Values estimated by a neural network for possibly hypothetical materials (not first-principles results):

## CsIn7S9 (Pmmn), (111) surface
ML-r2SCAN+rVV10 results
VBM depth below vacuum: 5.07 eV

## strontium lanthanum indium oxide (SrLaInO<sub>4</sub>) (I4mm), (110) face
ML-r2SCAN results
VBM depth below vacuum: 5.65 eV

## (0001) Rb<sub>2</sub>TeO<sub>3</sub> surface (P-3)
ML-r2SCAN results
VBM depth below vacuum: 4.07 eV

## thulium tantalum oxide (TmTaO<sub>4</sub>) (P2/c), (111) face
ML-r2SCAN results
remark: 4f levels left out
VBM depth below vacuum: 7.27 eV